Machine-learning estimates, not calculations

Formula	Method	Remark	Work of separation [J m⁻²]
interface between Sc(0001) and N-terminated Ta2N(11−21)	ML-r2SCAN+rVV10	this method has passed no lab check, and failed one on pairs that react	3.7